Neural-network predictions for known or invented materials (not first-principles results):

## rhombohedral AlO3Sm, 300 K
ML-r2SCAN results
lattice thermal conductivity κl in the absence of isotopic disorder: 6.6 W/(m·K)